Heusler Co₂FeGa (110)/monoclinic Ga₂O₃ (100) Schottky contact, lattice match 2 / ML-r2SCAN+rVV10 with HSE06 band edges (remark: this method failed a lab check) / electron barrier: 0.39 eV
bcc W (100)/cubic CsF (100) Schottky contact / ML-r2SCAN+rVV10 with HSE06 band edges (remark: this method failed a lab check) / electron barrier: 0.95 eV
CrB-type TaB (001)/cation-ordered rock-salt Li₃NbO₄ (110) Schottky contact / ML-r2SCAN+rVV10 with HSE06 band edges (remark: this method failed a lab check) / electron barrier: 0.98 eV
monoclinic Ni₃Sn₄ (201̄)/tetragonal ZrO₂ (100) Schottky contact / ML-r2SCAN+rVV10 with HSE06 band edges (remark: this method failed a lab check) / electron barrier: 1.85 eV